Neural-network predictions (not simulated directly).

ML-r²SCAN gives Ta₂B in contact with GaP (110) a γ_int of 1.13 J/m².
ML-r²SCAN+rVV10 gives Pm-3m RbMnF3(100) on P63/mmc Tl(0001), fit 3 (remark: this method failed a lab check) a work of separation (WoS) of 0.57 J/m².
ML-r²SCAN predicts that the (001) face of LaPd₂Ge₃ (I4/mmm) has a work function φ of 3.78 eV.
ML-r²SCAN+rVV10 with HSE06 band edges gives NaCl (100) deposited on YCuO₂ (112̄0) a VBM of the film relative to the substrate of -2.39 eV.
ML-HSE06 predicts that the (0001) face of SrPt₂P₂ (P3₂21) (from the bulk band edges) has an ionization potential (IP) of 4.22 eV.
ML-r²SCAN predicts that the interface between Co₃Ag and amorphous Al₂O₃ (remark: a learned potential made the glass; this method failed a lab check) has an effective work function (EWF) of 4.16 eV.
ML-r²SCAN gives a neutral zinc-site vacancy (V_Zn) in Cs₂Zn₉Ge₃Te₁₃ (I4̄2m) (at the Zn-rich extreme) a defect formation energy of 0.90 eV.
ML-r²SCAN gives the (0001) face of LaHfTaO₆ (P312) (from the bulk band edges) an ionization potential (IP) of 5.01 eV.
ML-r²SCAN+rVV10 with HSE06 band edges predicts that a Pd (001)/InTaO₄ (1̄11) (wolframite structure) stack has an E_c − E_F at the interface of 2.49 eV.
ML-r²SCAN with HSE06 band edges predicts that nitrogen substituting for germanium (N_Ge) in Mg₆GeO₈ (Fm3̄m) (at the chemical potential limit most favorable to the defect) (remark: further charges may be stable) has a defect formation energy E^f for a mid-gap Fermi level of 6.59 eV.
ML-r²SCAN+rVV10 gives the (100) face of CsIF₄ (I4/mcm) an ionization potential (IP) of 6.65 eV.
ML-r²SCAN+rVV10 with HSE06 band edges predicts that PrSF (001) deposited on SrTiO₃ (100) (remark: 4f levels left out) has a VBM of the film relative to the substrate of -0.01 eV.
ML-r²SCAN+rVV10 gives a bilayer of SmTe₂Se (remark: this method failed a lab check) a reversible work of separation per unit interface area of 0.390 J/m².
ML-HSE06 gives an antimony-site vacancy (V_Sb) in Rb₃Sb (Fm3̄m) (remark: further charges may be stable) a transition level ε(+1/0) measured from the VBM of 1.31 eV.
ML-r²SCAN+rVV10 gives Ca₃Ga₂Cl₈ (C2/m) a predicted VBM–CBM gap of 4.41 eV.
ML-r²SCAN predicts that SrF₂ (Im3̄) has an electronic part of the relative permittivity at the r²SCAN level of 2.14.